{"compound": "SmNb26PtC26", "space_group": "P-3m1, #164", "method": "ML-r2SCAN", "density [g/cm³]": 8.2}
{"compound": "Pd4Au3Al", "space_group": "P4/mmm", "method": "ML-r2SCAN", "density [g/cm³]": 14}
{"compound": "Ca2La2PdPt", "space_group": "Cm, #8", "method": "ML-r2SCAN", "density [g/cm³]": 6.0}
{"compound": "PuHg4PdF16", "space_group": "Pmma, #51", "method": "ML-r²SCAN+rVV10", "density [g/cm³]": 7.6}
{"compound": "Cr2S2ICl", "space_group": "Pmm2, #25", "method": "ML-r²SCAN+rVV10", "density [g/cm³]": 4.0}
{"compound": "In2SbTe2", "space_group": "Pm", "method": "ML-r²SCAN+rVV10", "density [g/cm³]": 5.6}
{"compound": "Sb11H12I4CuN2", "space_group": "C2/c", "method": "ML-r²SCAN+rVV10", "density [g/cm³]": 4.8}
{"compound": "Ta5TiN5", "space_group": "C2/m, #12", "method": "ML-r2SCAN", "density [g/cm³]": 14}
{"compound": "TlRb5Cl6", "space_group": "C2/m, #12", "method": "ML-r²SCAN+rVV10", "density [g/cm³]": 3.4}
{"compound": "Sc8Ti2CoRh", "space_group": "R-3m, #166", "method": "ML-r2SCAN", "density [g/cm³]": 4.1}
{"compound": "LaAlGe3O9", "space_group": "R-3, #148", "method": "ML-r2SCAN", "density [g/cm³]": 5.6}
{"compound": "Sr3HfTa4O15", "space_group": "P4/mbm, #127", "method": "ML-r2SCAN", "density [g/cm³]": 7.5}
{"compound": "La3IrPd", "space_group": "R3, #146", "method": "ML-r2SCAN", "density [g/cm³]": 8.1}
{"compound": "Sc2PdGa2", "space_group": "C2/m", "method": "ML-r2SCAN", "density [g/cm³]": 6.0}
{"compound": "Mg7O8", "space_group": "Fm-3m", "method": "ML-r²SCAN+U", "density [g/cm³]": 3.4}
{"compound": "HfGeO6", "space_group": "C2/m, #12", "method": "ML-r²SCAN+rVV10", "density [g/cm³]": 5.8}
{"compound": "Ti8Nb4Bi3Au3C3", "space_group": "Cmcm, #63", "method": "ML-r2SCAN", "density [g/cm³]": 9}
{"compound": "Ti2NbZn6Pd18Pt9", "space_group": "C2, #5", "method": "ML-r2SCAN", "density [g/cm³]": 13}
{"compound": "Na6ReAg3Br6Cl4", "space_group": "R3m, #160", "method": "ML-r²SCAN+rVV10", "density [g/cm³]": 4.1}
{"compound": "RbScMoCl10", "space_group": "Cm, #8", "method": "ML-r²SCAN+U+rVV10", "density [g/cm³]": 2.7}
{"compound": "TiNiAs", "space_group": "P-62m, #189", "method": "ML-r2SCAN", "density [g/cm³]": 7.3}
{"compound": "Mg3V2O8", "space_group": "P4332", "method": "ML-HSE06", "density [g/cm³]": 3.4}
{"compound": "C13H13ClO5", "space_group": "C2, #5", "method": "ML-HSE06", "density [g/cm³]": 1.5}
{"compound": "TaNiAs", "space_group": "Pnma, #62", "method": "ML-r2SCAN", "density [g/cm³]": 13}